BaAg3Ge2 (space group C2/m); ML-r2SCAN; longitudinal sound velocity v_L 3.5 km s⁻¹
HgRuAsF (space group P4/nmm); ML-r2SCAN; longitudinal sound velocity v_L 3.2 km s⁻¹
BaLa2Ga4Ag3Au8 (space group P1); ML-r2SCAN; longitudinal sound velocity v_L 3.2 km s⁻¹
LaPd6As4 (space group P-6m2); ML-r2SCAN; longitudinal sound velocity v_L 4.4 km s⁻¹
Mg4V2Ni13As6Rh10 (space group C2/m); ML-r2SCAN; longitudinal sound velocity v_L 5.6 km s⁻¹
Ga2Ge2TePPd16 (space group P4mm); ML-r2SCAN; longitudinal sound velocity v_L 4.6 km s⁻¹
YCo3B (space group P4mm); ML-r2SCAN; longitudinal sound velocity v_L 5.8 km s⁻¹
Mn2OsGe (space group Imm2); ML-r2SCAN; longitudinal sound velocity v_L 4.7 km s⁻¹
RbNaThF6 (space group P-3); ML-r2SCAN; longitudinal sound velocity v_L 3.7 km s⁻¹
BaWON2 (space group C222_1); ML-r2SCAN; longitudinal sound velocity v_L 5.2 km s⁻¹
Fe3GaSb (space group P-6m2); ML-r2SCAN; longitudinal sound velocity v_L 4.6 km s⁻¹
Sc8Zr3NS3 (space group R-3m); ML-r2SCAN; longitudinal sound velocity v_L 6.1 km s⁻¹
BPd7PtRh7 (space group Fm-3m); ML-r2SCAN; longitudinal sound velocity v_L 5.1 km s⁻¹
YZrSb2Rh2 (space group P63/mmc); ML-r2SCAN; longitudinal sound velocity v_L 4.7 km s⁻¹
LaY2ZnO (space group P4/mmm); ML-r2SCAN; longitudinal sound velocity v_L 4.9 km s⁻¹
Ti7Ge (space group Fm-3m); ML-r2SCAN; longitudinal sound velocity v_L 5.9 km s⁻¹
BaGe2 (barium digermanide) (space group Fd-3m); ML-r2SCAN; longitudinal sound velocity v_L 3.6 km s⁻¹
Mg2Ta10Ir3Au3 (space group P-3m1); ML-r2SCAN; longitudinal sound velocity v_L 4.3 km s⁻¹
LaHfAu4 (space group C2/m); ML-r2SCAN; longitudinal sound velocity v_L 3.4 km s⁻¹
In2GeTe5 (space group Cm); ML-r²SCAN+rVV10; longitudinal sound velocity v_L 2.5 km s⁻¹
NaIO4 (sodium periodate) (space group P2_1/c); ML-r2SCAN; longitudinal sound velocity v_L 3.4 km s⁻¹
Pd4Au2Hg2Sb (space group Cmmm); ML-r2SCAN; longitudinal sound velocity v_L 3.3 km s⁻¹
Ho2Te3 (space group Fddd); ML-r²SCAN+rVV10; longitudinal sound velocity v_L 3.2 km s⁻¹
Cs3TaSe4 (space group Pnma); ML-r²SCAN+rVV10; longitudinal sound velocity v_L 2.3 km s⁻¹
KEuVO4 (space group Cmcm); ML-r2SCAN; longitudinal sound velocity v_L 4.8 km s⁻¹
Sr2FeCoGe4Pd2 (space group Cmmm); ML-r2SCAN; longitudinal sound velocity v_L 4.4 km s⁻¹
Ta3InIr2 (space group P4/mmm); ML-r2SCAN; longitudinal sound velocity v_L 4.5 km s⁻¹
MgMn6Ge6 (space group P6/mmm); ML-r2SCAN; longitudinal sound velocity v_L 5.7 km s⁻¹
Cs5TiN5 (space group C2/m); ML-r2SCAN; longitudinal sound velocity v_L 3.0 km s⁻¹
La3CrO6 (space group R-3); ML-r²SCAN+U; longitudinal sound velocity v_L 5.6 km s⁻¹
LiCaH3 (space group Pm-3m); ML-r2SCAN; longitudinal sound velocity v_L 7.7 km s⁻¹
Mg4Zr4Ag3Ir2Au3 (space group R3m); ML-r2SCAN; longitudinal sound velocity v_L 4.3 km s⁻¹